{"compound": "a-Ge0.44As0.08S0.48", "method": "ML-r2SCAN with HSE06's shift", "remark": "a learned potential made the glass; this method failed a lab check", "predicted optical gap E_opt from Tauc extrapolation [eV]": 1.1}
{"compound": "a-Sb0.26Te0.25Se0.49", "method": "ML-r2SCAN with HSE06's shift", "remark": "a learned potential made the glass; this method failed a lab check", "predicted optical gap E_opt from Tauc extrapolation [eV]": 0.9}
{"compound": "a-Sb0.57Se0.23S0.2", "method": "ML-r2SCAN with HSE06's shift", "remark": "a learned potential made the glass; this method failed a lab check", "predicted optical gap E_opt from Tauc extrapolation [eV]": 0.7}
{"compound": "a-La0.38Si0.2Te0.34Se0.08", "method": "ML-r2SCAN with HSE06's shift", "remark": "a learned potential made the glass; this method failed a lab check", "predicted optical gap E_opt from Tauc extrapolation [eV]": 1.9}